the ScSe(100)/MgTa2O6(101) interface was studied in ML-r2SCAN+rVV10 with HSE06 band edges (remark: this method failed a lab check), where its p-type barrier height equals 4.21 eV.

Within ML-r2SCAN+rVV10 with HSE06 band edges, the Ti2AlC(0001)/MoSe2(0001) interface (remark: this method failed a lab check) is found to have a p-type barrier height of 0.81 eV.

the NdSe(100)/tetragonal GeO2(100) interface was studied in ML-r2SCAN+rVV10 with HSE06 band edges (remark: this method failed a lab check; 4f levels left out), where its p-type barrier height equals 3.80 eV.

Within ML-r2SCAN+rVV10 with HSE06 band edges, the MnGa(001)/MgO(100) interface (remark: this method failed a lab check) is found to have a p-type barrier height of 4.04 eV.

the Pd(100)/GaSb(100) interface was studied in ML-r2SCAN+rVV10 with HSE06 band edges (remark: this method failed a lab check), where its p-type barrier height equals -0.02 eV.

Within ML-r2SCAN+rVV10 with HSE06 band edges, the Al(111)/K2S(110) interface, fit 2 (remark: this method failed a lab check) is found to have a p-type barrier height of 2.82 eV.

Im-3m W(110) on Pnnm FeP2(010) was studied in ML-r2SCAN+rVV10 with HSE06 band edges (remark: this method failed a lab check), where its p-type barrier height equals 1.34 eV.

I4/mcm Ta2Si(101) on P4/nmm LaCuOSe(101), fit 3 was studied in ML-r2SCAN+rVV10 with HSE06 band edges (remark: this method failed a lab check), where its p-type barrier height equals 1.42 eV.

Within ML-r2SCAN+rVV10 with HSE06 band edges, the NiGe(011)/SrBi2O4(100) interface (remark: this method failed a lab check) is found to have a p-type barrier height of 2.59 eV.

Within ML-r2SCAN+rVV10 with HSE06 band edges, the LaTe(100)/LaCuO2(01-12) interface (remark: this method failed a lab check) is found to have a p-type barrier height of 3.20 eV.

the LaTe(100)/AlGa3N4(010) [wurtzite (11-20)] interface was studied in ML-r2SCAN+rVV10 with HSE06 band edges (remark: this method failed a lab check), where its p-type barrier height equals 2.67 eV.

Within ML-r2SCAN+rVV10 with HSE06 band edges, the V2C(010)/Y3Al5O12(110) interface (remark: this method failed a lab check) is found to have a p-type barrier height of 4.78 eV.

Within ML-r2SCAN+rVV10 with HSE06 band edges, the hexagonal NbN(10-10)/LiI(100) interface (remark: this method failed a lab check) is found to have a p-type barrier height of 0.64 eV.

the Au(111)/Al4CO4(010) interface, fit 2 was studied in ML-r2SCAN+rVV10 with HSE06 band edges (remark: this method failed a lab check), where its p-type barrier height equals 3.10 eV.

Fm-3m Al(110) on Fm-3m Li2S(111) was studied in ML-r2SCAN+rVV10 with HSE06 band edges (remark: this method failed a lab check), where its p-type barrier height equals 2.59 eV.

Within ML-r2SCAN+rVV10 with HSE06 band edges, the Cu(100)/LaBr3(10-11) interface (remark: this method failed a lab check) is found to have a p-type barrier height of 3.22 eV.

Within ML-r2SCAN+rVV10 with HSE06 band edges, the Ti3AlC(100)/BP(110) interface (remark: this method failed a lab check) is found to have a p-type barrier height of 0.82 eV.

Within ML-r2SCAN+rVV10 with HSE06 band edges, Fm-3m Ag(111) on P-4m2 AlGaAs2(100) [zincblende (110)] (remark: this method failed a lab check) is found to have a p-type barrier height of 0.74 eV.

Within ML-r2SCAN+rVV10 with HSE06 band edges, the PtSe2(0001)/trigonal SiO2(10-10) interface, fit 2 (remark: this method failed a lab check) is found to have a p-type barrier height of 4.17 eV.

Within ML-r2SCAN+rVV10 with HSE06 band edges, the NiAl(110)/As2S3(010) interface (remark: this method failed a lab check) is found to have a p-type barrier height of 1.31 eV.

the ScAl3(100)/FeSe2(010) interface was studied in ML-r2SCAN+rVV10 with HSE06 band edges (remark: this method failed a lab check), where its p-type barrier height equals 0.74 eV.

Within ML-r2SCAN+rVV10 with HSE06 band edges, the TiAl3(101)/PbSe(100) interface (remark: this method failed a lab check) is found to have a p-type barrier height of 0.44 eV.

the Sb(0001)/tetragonal BaTiO3(100) interface was studied in ML-r2SCAN+rVV10 with HSE06 band edges (remark: this method failed a lab check), where its p-type barrier height equals 2.62 eV.

the HfH2(101)/CeO2(110) interface was studied in ML-r2SCAN+rVV10 with HSE06 band edges (remark: this method failed a lab check), where its p-type barrier height equals 2.73 eV.